# A fitted model's guesses for possibly hypothetical materials

Formula; Symmetry; Case; Method; Remark; Result
Sr₂ScGaS₅; Cmc2₁, #36; iron atom occupying a sulfur lattice site (Fe(S)), in the growth that favours it most; ML-r2SCAN with HSE06 band edges; further charges may be stable; formation energy with the Fermi level at midgap 2.34 eV
Hg₃Se₂Cl₂; I2₁3, #199; lithium atom occupying a mercury lattice site (Li(Hg)), in the growth that favours it most; ML-r2SCAN+rVV10 with HSE06 band edges; further charges may be stable; formation energy with the Fermi level at midgap 0.79 eV
Zr₃SiO₈; Pna2₁, #33; zirconium-on-silicon antisite defect (Zr(Si)), in the growth that favours it most; ML-r2SCAN with HSE06 band edges; further charges may be stable; formation energy with the Fermi level at midgap 1.11 eV
PtW2O8; P213; O vacancy, in the growth that favours it most; ML-r2SCAN with HSE06 band edges; further charges may be stable; formation energy with the Fermi level at midgap 1.52 eV
WRaO4; P2_1/c, monoclinic; Y substituting for Ra, at the chemical potential limit most favorable to the defect; ML-r2SCAN with HSE06 band edges; further charges may be stable; formation energy with the Fermi level at midgap -0.16 eV
GaAl4P5; Imm2; V on Ga's site, in the growth that favours it most; ML-r2SCAN with HSE06 band edges; further charges may be stable; formation energy with the Fermi level at midgap 1.47 eV
Sb₂S₃; C2/m, #12; hydrogen in an interstitial position (Hᵢ), in the growth that favours it most; ML-r2SCAN+rVV10 with HSE06 band edges; further charges may be stable; formation energy with the Fermi level at midgap 0.80 eV
MgHgCd2Se4; I-42m; Ga on Mg's site, in the growth that favours it most; ML-r2SCAN+rVV10 with HSE06 band edges; further charges may be stable; formation energy with the Fermi level at midgap -0.33 eV
Na₆CdO₄; P4₂/nmc, #137; sodium-site vacancy (V(Na)); an ML model of the study of a defect (r2SCAN+rVV10, against HSE06's band edges, with one trapped carrier's self-interaction removed); further charges may be stable; formation energy of the defect with the Fermi level at mid-gap, under growth conditions that favour it 0.88 eV
Be₅Sb₂Te₄; Pnma, #62; hydrogen in an interstitial position (Hᵢ); an ML model of the study of a defect (r2SCAN+rVV10, against HSE06's band edges); further charges may be stable; formation energy of the defect with the Fermi level at mid-gap, under growth conditions that favour it 1.54 eV
Mg₂Ti₃O₈; P6₃mc, #186; hydrogen in an interstitial position (Hᵢ); an ML model of the study of a defect (r2SCAN, against HSE06's band edges, with one trapped carrier's self-interaction removed); further charges may be stable; formation energy of the defect with the Fermi level at mid-gap, under growth conditions that favour it -0.68 eV
Sr2TaN3; C2/c; Te on Ta's site, in the growth that favours it most; ML-r2SCAN with HSE06 band edges; further charges may be stable; formation energy with the Fermi level at midgap 3.37 eV
Sn(MoO₃)₂; P2₁/c, #14; tin self-interstitial (Snᵢ), in the growth that favours it most; ML-r2SCAN with HSE06 band edges; further charges may be stable; formation energy with the Fermi level at midgap 3.38 eV
AgHF₂; P4/mbm, #127; carbon atom occupying a silver lattice site (C(Ag)), in the growth that favours it most; ML-r2SCAN with HSE06 band edges; further charges may be stable; formation energy with the Fermi level at midgap 3.78 eV
Ba₃(AsO₄)₂; R3̄m, #166; hydrogen in an interstitial position (Hᵢ), in the growth that favours it most; ML-r2SCAN with HSE06 band edges; further charges may be stable; formation energy with the Fermi level at midgap 0.87 eV
As₃PO₄F₁₂; P1, #1; fluorine-on-oxygen antisite defect (F(O)), in the growth that favours it most; ML-r2SCAN with HSE06 band edges; further charges may be stable; formation energy with the Fermi level at midgap 0.67 eV